These notes report only estimates from a machine-learned model of what the named methods would give, not calculations or measurements. Some random noise has been added.

Result for the nitrogen-sodium pair (N_O–Na_i) in antiferrodistortive SrTiO3, estimated HSE06 hybrid DFT level, E_b for neutral pair from neutral constituents (positive if bound): 2.75 eV.
Estimated HSE06 hybrid DFT predicts the Eb (isolated defects minus complex) for neutral defects for a S interstitial complexed with substitutional Bi on the Sn site in α-stannous oxide (#129) to be 0.76 eV.
Modelling the Ga-Re pair (GaSc–ReSc) in cubic Sc2O3 (#206) with estimated HSE06 hybrid DFT, one finds that the binding energy (positive if they attract) (between neutral defects) is 0.2 eV.
Property: complex binding energy (neutral pair from neutral constituents, isolated defects minus complex); system: the Ag–Si complex (Ag_Ga–Si_In) in CuAu-type In0.5Ga0.5As (atomically ordered alloy); estimated HSE06 hybrid DFT value: about 1.1 eV.
Estimated HSE06 hybrid DFT puts the pair binding energy for neutral pair from neutral constituents (positive if bound) for interstitial Cr neighboring interstitial S (Cr_i–S_i) in monoclinic ZrO2 at 3.2 eV.
Q: What is the estimated HSE06 hybrid DFT binding energy (positive if they attract) (between neutral defects) for Se on O's site next to interstitial Fe in theta-Al2O3 (C2/m)? A: -0.19 eV.
The predicted pairing energy (energy cost of separating the pair) for neutral defects for the Cuᵢ–Cᵢ center in cubic boron arsenide (F4̄3m, No. 216), using estimated HSE06 hybrid DFT, is 1.4 eV.
Note on the Ta–S complex (Ta(W)–Sᵢ) in tungstenite (WS₂) (P6₃/mmc, hexagonal): binding energy (positive if they attract) (between neutral defects) with estimated HSE06 hybrid DFT is about 0.5 eV.
Estimated HSE06 hybrid DFT puts the binding energy (positive if they attract) (between neutral defects) for a sodium–hydrogen defect pair (Na$_\text{Be}$–H$_\text{i}$) in bromellite (beryllium monoxide) at 6.08 eV.
Within estimated HSE06 hybrid DFT, the E<sub>b</sub> (neutral pair from neutral constituents, positive means attraction) for an interstitial O atom next to O incorporated on the F sublattice (O<sub>i</sub>–O<sub>F</sub>) in CaF<sub>2</sub> (calcium fluoride) (Fm-3m) comes to 2.3 eV.
The predicted pair binding energy for neutral defects (energy cost of separating the pair) for Ge_Ca–H_F in cubic CaF2, using estimated HSE06 hybrid DFT, is 4.4 eV.
For the sodium interstitial complexed with a vacant scandium site in C-type Sc2O3, estimated HSE06 hybrid DFT gives the binding energy (positive if they attract) (between neutral defects) as about 7.2 eV.
With estimated HSE06 hybrid DFT, the E_bind (neutral defects, isolated defects minus complex) for S in an interstitial position adjacent to Zn replacing Ga in GaP is 0.9 eV.
Checked the estimated HSE06 hybrid DFT pairing energy for neutral pair from neutral constituents (> 0 is attractive) for Ca on Ga's site next to P on Ga's site in wurtzite GaN (P63mc) and got about 3.46 eV.
